Estimates, from a fitted model

compound | ML-estimated average atomic volume [Å³]
SrZrF₆ (strontium hexafluorozirconate) is 16.00
Tl₃CS₃ is 25.0
NiCs₂C₄N₄ is 21.6
Rb₅Si₃ is 38.5
TiBa₃H₃O₆ [R3m] is 14.22
BaGe₂Os₂ is 20.9
GaBrO is 20.9
GeS₀.₉₆Sb₀.₀₄ is 21.5